According to ML-HSE06 with spin–orbit coupling, the junction between Si$_{0.71875}$Ge$_{0.28125}$ and Si$_{0.375}$Ge$_{0.625}$, pseudomorphic on Ge(001) (remark: this method failed a lab check) has a valence-band offset (Si$_{0.71875}$Ge$_{0.28125}$ minus Si$_{0.375}$Ge$_{0.625}$) of -0.2 eV. At the ML model of a dielectric-dependent hybrid with spin–orbit coupling level, the junction between KTa$_{0.5}$Sb$_{0.5}$O$_{3}$ and SrGeO$_{3}$, pseudomorphic on CaTiO$_{3}$(001) (remark: this method failed a lab check) shows a valence-band offset (KTa$_{0.5}$Sb$_{0.5}$O$_{3}$ minus SrGeO$_{3}$) of -0.8 eV.